{"formula": "Ba2Au3Sn5", "sg": "C2/c", "xc": "ML-r2SCAN meta-GGA", "wavelength at the reflectance minimum [nm]": 515}
{"formula": "intermetallic LiIrSn₂", "sg": "Cmcm, No. 63", "xc": "ML-r2SCAN meta-GGA", "wavelength at the reflectance minimum [nm]": 512}
{"formula": "Y2MgAu4Zn3", "sg": "P-4m2", "xc": "ML-r2SCAN meta-GGA", "wavelength at the reflectance minimum [nm]": 416}
{"formula": "NiGa₂Ge (nickel gallium germanide)", "sg": "Immm, No. 71", "xc": "ML-r2SCAN meta-GGA", "wavelength at the reflectance minimum [nm]": 530}